Output of a DFT surrogate for possibly hypothetical materials

CuAsS2 (Pnma), As and Cu on each other's sites, charge: 0 by ML-r²SCAN => antisite pair formation energy (nearby sites) 1.71 eV